Estimates, from a fitted model

Each compound, then its ML-estimated θ_D [K]
Sn3W7 [P63mc]: 310
Nd3Rh4Sb13: 250
SrIn6Cu2Sb2P6: 260
Rb2PdSe2: 180
YIr3Si: 320
TmCoAl2: 350
BaMn2N2: 370
ErSiRu2C: 340
Al2NiRh: 460
DyCdGa4: 280
AlMo5Sn2: 410
Fe4Al8Nd [I4/mmm]: 500
HfAl0.48Cu1.52: 290
Nb9.3Fe3.7: 380
Dy2Fe2Sn: 260
Mn2.66Co4RhB2: 440
NbTaDyVZr: 190
ErRhP: 270
La3Sb4Zn3: 240
HoLi: 190
LaSi3 [Pm-3m]: 390
CsRbPtI6: 100
Mo5P0.49Ga2.51: 390
TiMnSb2I2 [F-43m]: 170